Formula, Functional, Remark, Result
R-3c NdAlO3(11-20) on Pbam Bi2Al4O9(100), ML-r2SCAN+rVV10 with HSE06 band edges, 4f levels left out, barrier height for holes going from NdAlO₃ to Bi₂Al₄O₉ -0.77 eV
monoclinic In₂Ge₂O₇(010)/rhombohedral Ca₂AsI(0001) heterojunction, ML-r2SCAN+rVV10 with HSE06 band edges, -, barrier height for holes going from In₂Ge₂O₇ to Ca₂AsI -2.78 eV
ferroelectric orthorhombic HfO₂(110)/hexagonal MoSe₂(0001) heterojunction, ML-r2SCAN+rVV10 with HSE06 band edges, -, barrier height for holes going from HfO₂ to MoSe₂ -1.62 eV
"cubic CdF₂(110)/rhombohedral CaPdF₆(10-11) heterojunction, lattice match 3", ML-r2SCAN+rVV10 with HSE06 band edges, -, barrier height for holes going from CdF₂ to CaPdF₆ -0.12 eV
cubic MgSe₂(100)/cubic BaO(100) heterojunction, ML-r2SCAN+rVV10 with HSE06 band edges, -, barrier height for holes going from MgSe₂ to BaO -0.83 eV
trigonal InSiTe₃(0001)/paraelectric BaAl₂O₄(0001) heterojunction, ML-r2SCAN+rVV10 with HSE06 band edges, -, barrier height for holes going from InSiTe₃ to BaAl₂O₄ 1.24 eV
cubic NaF(100)/half-Heusler LiZnN(110) heterojunction, ML-r2SCAN+rVV10 with HSE06 band edges, -, barrier height for holes going from NaF to LiZnN -5.57 eV
cubic HfO₂(111)/fluorite CaF₂(111) heterojunction, ML-r2SCAN+rVV10 with HSE06 band edges, -, barrier height for holes going from HfO₂ to CaF₂ 2.81 eV
monoclinic Bi₂Se₃O₁₀(100)/cubic BaO(100) heterojunction, ML-r2SCAN+rVV10 with HSE06 band edges, -, barrier height for holes going from Bi₂Se₃O₁₀ to BaO -2.41 eV
cubic GeTe(100)/cubic Lu₂Ti₂O₇(110) heterojunction, ML-r2SCAN+rVV10 with HSE06 band edges, -, barrier height for holes going from GeTe to Lu₂Ti₂O₇ 3.75 eV
trigonal PtS₂(0001)/monoclinic VS₄(11-1) heterojunction, ML-r2SCAN+rVV10 with HSE06 band edges, -, barrier height for holes going from PtS₂ to VS₄ -0.23 eV
fluorite CaF₂(111)/tetragonal Ca₄As₂O(001) heterojunction, ML-r2SCAN+rVV10 with HSE06 band edges, -, barrier height for holes going from CaF₂ to Ca₄As₂O -6.12 eV
rhombohedral Al₂O₃(01-12)/rhombohedral RbTmO₂(10-14) heterojunction, ML-r2SCAN+rVV10 with HSE06 band edges, 4f levels left out, barrier height for holes going from Al₂O₃ to RbTmO₂ -0.48 eV
orthorhombic SiSe₂(100)/zinc-blende ZnTe(100) heterojunction, ML-r2SCAN+rVV10 with HSE06 band edges, -, barrier height for holes going from SiSe₂ to ZnTe -1.89 eV
perovskite SrBiO₃(011)/cubic InP(111)B heterojunction, ML-r2SCAN+rVV10 with HSE06 band edges, -, barrier height for holes going from SrBiO₃ to InP -0.39 eV
tetragonal SrWO₄(101)/tetragonal Ba₄Sb₂O(101) heterojunction, ML-r2SCAN+rVV10 with HSE06 band edges, -, barrier height for holes going from SrWO₄ to Ba₄Sb₂O -4.62 eV